Surrogate-model predictions

* film of AlSb(110) [F-43m] on ZrO2(110) [Fm-3m]: estimated r2SCAN+rVV10 work of separation 1.3 J/m2
* film of HfN(100) [Fm-3m] on Zr2InN(0001) [P6_3/mmc]: estimated r2SCAN+rVV10 work of separation 2.4 J/m2
* film of IrO2(101) [P4_2/mnm] on Ta3AlC2(0001) [P6_3/mmc]: estimated r2SCAN+rVV10 work of separation 5.7 J/m2
* film of Nb5N6(10-12) [P6_3/mcm] on LuPd(100) [Pm-3m]: estimated r2SCAN+rVV10 work of separation 3.4 J/m2
* Fm-3m Al(111) on Pm-3m BaMoO3(110): estimated r2SCAN+rVV10 work of separation 1.4 J/m2
* film of WSi2(110) [I4/mmm] on Ge(110) [Fd-3m]: estimated r2SCAN+rVV10 (remark: this method failed a lab check: work of separation) work of separation 2.3 J/m2
* film of Nb3Si(100) [P4_2/n] on Cs(110) [Im-3m]: estimated r2SCAN+rVV10 work of separation 0.8 J/m2
* film of TaC(100) [Fm-3m] on CuS(0001) [P6_3/mmc]: estimated r2SCAN+rVV10 work of separation 1.8 J/m2
* I4/mcm Nb5Ge3(110) on Pm-3m SrMg(110): estimated r2SCAN+rVV10 work of separation 2 J/m2
* film of SrHg(110) [Pm-3m] on ThRh3(111) [Pm-3m]: estimated r2SCAN+rVV10 work of separation 2.2 J/m2
* film of MoO2(101) [P4_2/mnm] on La(111) [Fm-3m]: estimated r2SCAN+rVV10 work of separation 3 J/m2
* film of Re(0001) [P6_3/mmc] on La2O3(01-11) [P-3m1]: estimated r2SCAN+rVV10 (remark: this method failed a lab check: work of separation) work of separation 1.4 J/m2
* film of Cd(0001) [P6_3/mmc] on BeF2(10-10) [P3_121]: estimated r2SCAN+rVV10 (remark: this method failed a lab check: work of separation) work of separation 0.4 J/m2
* film of CaSb2O6(10-12) [P-31m] on LaAlO3(01-12) [R-3c]: estimated r2SCAN+rVV10 work of separation 1.7 J/m2
* film of Sc2C(01-11) [P-3m1] on TlErS2(0001) [R-3m]: estimated r2SCAN+rVV10 (remark: this method failed a lab check: work of separation) work of separation 1 J/m2
* I4/mmm TiH2(101) on R-3m As(0001): estimated r2SCAN+rVV10 work of separation 0.8 J/m2
* film of BaNiF6(11-20) [R-3m] on ZrO2(101) [P4_2/nmc]: estimated r2SCAN+rVV10 work of separation 0.8 J/m2
* film of Pd13Te3(100) [Fd-3m] on Cu(100) [Fm-3m]: estimated r2SCAN+rVV10 work of separation 3 J/m2
* La(001)/TiN(001) interface: estimated r2SCAN+rVV10 (remark: this method has passed no lab check, and failed one on pairs that react) work of separation 1.6 J/m2
* P4/mmm CoPt(001) on Fm-3m YH2(110): estimated r2SCAN+rVV10 work of separation 2.8 J/m2
* I4/m Ti5Te4(110) on P63/mmc Cr2AlC(0001): estimated r2SCAN+rVV10 work of separation 2.5 J/m2
* Cmcm TiSi2(021) on Fm-3m Pd(111): estimated r2SCAN+rVV10 work of separation 4.3 J/m2
* film of YAg(111) [Pm-3m] on ErMg(100) [Pm-3m]: estimated r2SCAN+rVV10 work of separation 2.2 J/m2
* film of RuO2(101) [P4_2/mnm] on Ni(111) [Fm-3m]: estimated r2SCAN+rVV10 work of separation 2.6 J/m2